These notes report only estimates from a machine-learned model of what the named methods would give, not calculations or measurements. Some random noise has been added.

Going by ML-r2SCAN, the dopant segregation energy (positive if the dopant prefers the semiconductor interior to every interface site) for Zr at an interstitial site at the interface of Ge(001) with an overlayer of Au (remark: an idealized interface) should be -3.42 eV.
For the F interstitial where RhGe meets Si(001) (remark: an idealized interface), we find the ML-r2SCAN interfacial dopant segregation energy to be -1.99 eV.
System: the Gd/SiGe(110) interface with the Ru_i defect (remark: an idealized interface); functional: ML-r2SCAN; interface segregation energy: -5.0 eV.
Q: What is the ML-r2SCAN segregation energy (negative when the best interface site is more stable than a site inside the semiconductor) for Pt at an interstitial site located at the Si(111)/ScZn12 boundary (remark: an idealized interface)? A: -1.9 eV.
Note on Sc on Ge(111) with the vanadium interstitial at the interface (remark: an idealized interface): bulk-to-interface transfer energy (dopant energy at the best interface site minus that in the semiconductor) with ML-r2SCAN is -2.5 eV.
Note that the ML-r2SCAN interfacial segregation energy for the Ge_Si substitutional defect at the buried interface of Cr3Si-covered Si(001) (remark: an idealized interface) is 0.0 eV.
Based on ML-r2SCAN, the segregation energy (best interface site versus semiconductor bulk, negative values favour pile-up) for the NbN/Ge(001) interface with one Be atom in place of a host Ge atom (remark: an idealized interface) is estimated at -0.61 eV.
In ML-r2SCAN, the interface segregation energy (lowest-energy interface site minus semiconductor bulk site) associated with one Pd atom in an interstitial position at the interface of ErSi on SiGe(001) (remark: an idealized interface) is -2.7 eV.
If you need the segregation energy (negative when the best interface site is more stable than a site inside the semiconductor) for an interface between Lu3Si5 and Ge(111) containing a single B interstitial (remark: an idealized interface), ML-r2SCAN gives -3.5 eV.
If you need the best-site segregation energy for Na on Si(001) with P at a site normally held by Si at the interface (remark: an idealized interface), ML-r2SCAN gives -1.4 eV.
Estimated segregation energy per atom (most stable interface position minus a position inside the semiconductor) for the Cu_i defect at the interface of amorphous Al0.6Nd0.4O1.5 on Si(001) (remark: an idealized interface; a learned potential made the glass) (ML-r2SCAN): -0.3 eV.
For the segregation energy (energy change on moving the dopant from inside the semiconductor to its most stable interface site) of a substitutional In atom at the plane of contact between HfRh (relaxed from COD 1522742) and Si(111) (remark: an idealized interface), ML-r2SCAN yields -1.20 eV.
For reference, the ML-r2SCAN interfacial segregation energy (energy at the preferred interface site, taking the semiconductor interior as zero) for the Zr5Si3 (Mn5Si3 type)/Si(111) heterointerface hosting interstitial Li (remark: an idealized interface) is -0.9 eV.
Here the interfacial segregation energy for Sn on a host lattice site at the interface of amorphous Al0.5Ca0.5O0.91N0.23 on Si3Ge(001) (remark: an idealized interface; a learned potential made the glass) is given by ML-r2SCAN as 0.6 eV.
Our ML-r2SCAN estimate of the dopant segregation energy for the Ta interstitial sitting between the Sr film and the SiGe(001) surface (remark: an idealized interface) is -1.7 eV.
For reference, the ML-r2SCAN interfacial dopant segregation energy for Ti at an interstitial site at the interface between Ru2Si (Co2Si type) and Ge(111) (remark: an idealized interface) is -3.26 eV.
What does ML-r2SCAN give for the best-site segregation energy (interface minus semiconductor interior) of an extra Na atom between lattice sites at the SiGe(001) face beneath a layer of Sr5Si3 (remark: an idealized interface)? -1.0 eV.
